Rough figures, taken from calculations and perturbed at random

crystal & space group & system & theory & remark & result \\
\hline
diamond cubic Si & - & Al on a lattice site paired with Sb on a lattice site & approximate hybrid DFT (HSE06) & - & binding energy (positive if they attract) (Fermi level at the conduction band's bottom) 0.78 eV \\
monoclinic ZrO$_2$ & - & Cl-on-O substitution paired with a N-on-O substitution & approximate hybrid DFT (HSE06) & - & binding energy (positive if they attract) (Fermi level at mid-gap) 0.07 eV \\
2H-WSe$_2$ & - & Re-on-W substitution paired with a W vacancy & approximate hybrid DFT (HSE06) & at or just beyond a band edge in HSE06 & transition level above valence band (+1/0) -0.5 eV \\
wurtzite ZnO & P6$_3$mc, hexagonal & In-on-Zn substitution paired with a Sn-on-Zn substitution & approximate hybrid DFT (HSE06) & - & binding energy (positive if they attract) (In_Zn(+1) + Sn_Zn(+1) → In_Zn–Sn_Zn(+2)) -0.31 eV \\
α-Ge & - & Bi on a lattice site paired with an O interstitial & approximate hybrid DFT (HSE06) & - & binding energy (positive if they attract) (Bi_Ge(+1) + O_i(0) → Bi_Ge–O_i(+1)) -0.29 eV \\
ordered crystalline InGaZnO$_4$ & P2/m, monoclinic & diffusion of interstitial vanadium, q = +2, unpaired electrons: 3 & approximate DFT (r2SCAN) & In r2SCAN a form with the displaced host atom further from the guest, or the host further rearranged, lies up to 0.3 eV below the lowest compact form; At the lowest form or the saddle a carrier is only weakly bound, and spreads over much of the supercell & migration barrier (along [0 1 0]) 1.17 eV \\
monoclinic HfO2 & P21/c & Nb on Hf's site next to a vacancy of O & approximate hybrid DFT (HSE06) & - & transition level above valence band (+1/0) 4.03 eV \\
wurtzite AlN & - & O-on-N substitution paired with a N vacancy & approximate hybrid DFT (HSE06) & O_N–v_N(+4) may not be converged & binding energy (positive if they attract) (O_N(+1) + v_N(+3) → O_N–v_N(+4)) -1.07 eV \\